Values estimated by a neural network.

ML-r2SCAN with HSE06 band edges run on ErPt3 on AlGaN2(0001) (remark: this method failed a lab check; 4f levels left out) finished: φBn = 1.99 eV
ML-r2SCAN+rVV10 with HSE06 band edges run on Cu(001) on CaTiO3(001) (orthorhombic perovskite structure) finished: φBn = 0.22 eV
ML-DFT-r2SCAN run on ScAl3/InP(100) finished: specific interfacial energy = 0.30 J/m^2
ML-r2SCAN+rVV10 run on hafnium lanthanum aluminum oxynitride glass (Hf0.75La0.2Al0.05O1.017N0.572) (remark: a learned potential made the glass) finished: gravimetric density = 8.77 g cm⁻³
ML-r2SCAN+rVV10 run on Ni(110)/monolayer GeSe finished: unrelaxed separation energy per unit area = 4.02 J/m^2
ML-vdW-DF3-opt2 run on RbGeTe (#5) finished: estimated band gap = 0.63 eV
ML-HSE06+SOC run on AlGaN (Al fraction 0.375)/GaAsP (P fraction 0.75), (001) orientation, at the in-plane lattice constant of MgS (remark: this method failed a lab check) finished: barrier height for electrons going from Al0.375Ga0.625N to GaAs0.25P0.75 = -0.14 eV
ML-DFT-r2SCAN run on amorphous La49Hf36Sr15 oxide (remark: a learned potential made the glass) finished: static dielectric constant ε0 = 21.2
ML-DFT-r2SCAN run on AgLi2SbS4 (#121) finished: hole effective mass = 1.49 m_0
ML-DFT-r2SCAN run on Fe2ZrAl (Fm-3m), (110) surface finished: surface energy per unit area = 1.74 J/m^2
ML-DFT-r2SCAN run on LaPd3 on GaAs(001) finished: specific interfacial energy = 0.04 J/m^2
ML-DFT-r2SCAN run on crystalline Hf3ZrN4 on top of a-ZrO2 (remark: a learned potential made the glass) finished: unrelaxed interfacial separation energy per unit area = 2.94 J/m^2
ML-optB86b-vdW run on CrAgGeSe3 (#63) finished: formation energy = -0.26 eV atom⁻¹
ML-r2SCAN+rVV10 run on C9H15GaO12 (Cc) finished: hole effective mass = 10.0 m_0
an ML model of a dielectric-dependent hybrid+SOC run on BaSnO3/Ba0.5Sr0.5Zr0.5Ge0.5O3, (001) orientation, at the in-plane lattice constant of BaSn0.5Ti0.5O3 (remark: this method failed a lab check) finished: barrier height for electrons going from BaSnO3 to Ba0.5Sr0.5Zr0.5Ge0.5O3 = 3.26 eV
ML-r2SCAN+rVV10 run on hafnium lanthanum oxynitride glass (Hf0.67La0.33O1.475N0.24) (remark: a learned potential made the glass) finished: energy of formation = -3.45 eV atom⁻¹
ML-DFT-r2SCAN run on Pt3In/Cd2SeTe(001) finished: specific interfacial energy = 0.68 J/m^2
ML-DFT-r2SCAN run on In2Ga (P63/mmc), neutral In vacancy, In-rich finished: defect formation enthalpy ΔHf = 0.14 eV
ML-r2SCAN+rVV10 run on Im-3m Mo(100)/P4/mmm NbRu(101) interface (remark: this method failed a lab check) finished: W_sep = 5.03 J/m^2
ML-DFT-r2SCAN run on Ga8N (#11) finished: formation energy = -0.05 eV atom⁻¹
ML-DFT-r2SCAN run on TiFe2Ga2Ru4 (Immm), neutral Ga vacancy, Ga-rich finished: defect formation enthalpy ΔHf = 2.98 eV
ML-G0W0 with spin-orbit coupling run on CsCO (#139) finished: estimated band gap = 4.69 eV
ML-HSE06, on the structure from r2SCAN run on MoTiMnO6 (#102) finished: clamped-ion dielectric permittivity ε(∞) = 7.43
ML-DFT-r2SCAN run on Ru2In2O7 (#227) finished: orientation-averaged linear expansion coefficient α(300 K) = 7.8 10⁻⁶/K
ML-r2SCAN+rVV10 run on Ag5CuS4 (#87) finished: formation energy = -0.07 eV atom⁻¹
ML-r2SCAN+rVV10 run on MgAlZnGaAs2S2 (R3m) finished: electron band mass = 0.171 m_0
ML-r2SCAN+U run on CrSnGeO6 (#102), at 300 K finished: phonon thermal conductivity of the isotopically pure crystal = 15.4 W m⁻¹ K⁻¹
ML-DFT-r2SCAN run on CoFe2Si (#71), (105) facet finished: surface energy per unit area = 2.21 J/m^2
ML-DFT-HSE06 run on S0.55As0.25Ge0.18Se0.02 glass (remark: a learned potential made the glass) finished: estimated band gap excluding tail states = 2.77 eV
ML-DFT-r2SCAN run on Sn/GaN(10-10) finished: specific interfacial energy = 1.30 J/m^2
ML-r2SCAN+rVV10 with HSE06 band edges run on Pm-3m K3OI(110)/F-43m BeSe(110) interface finished: barrier height for holes going from K3OI to BeSe = 2.47 eV
ML-r2SCAN+rVV10 run on amorphous Al57Hf18Si15Ir10 oxide (remark: a learned potential made the glass) finished: Young's modulus (Y) = 132 GPa